According to ML-r2SCAN, a neutral S vacancy in K3Cu3SnS6O2 (C2/m) (S-rich) has a formation energy of 0.57 eV.
According to ML-r2SCAN, a neutral Ga vacancy in Ti6NiGa2 (P-62m) (Ga-rich) has a formation energy of 3.27 eV.
According to ML-r²SCAN+rVV10, a neutral B vacancy in BIn4As5 (Imm2) (B-rich) has a formation energy of 1.87 eV.
At the ML-r2SCAN level, a neutral O vacancy in PbGdO3 (Pnma) (O-rich) shows a formation energy of 1.65 eV.
At the ML-r²SCAN+rVV10 level, a neutral Cd vacancy (V_Cd) in ordered Hg0.25Cd0.75Te (#215) (Cd-rich chemical potentials) shows a formation energy of 2.46 eV.
According to ML-r2SCAN, a neutral Nb vacancy (V_Nb) in Nb21S8 (#87) (Nb-rich chemical potentials) has a formation energy of 0.71 eV.
At the ML-r2SCAN level, a neutral Sr vacancy in Sr3Ga3Ge2TaO14 (P321) (Sr-rich) shows a formation energy of 11.12 eV.
According to ML-r2SCAN, a neutral Zn vacancy (V_Zn) in Sc3Zn3C (#227) (Zn-rich chemical potentials) has a formation energy of 1.94 eV.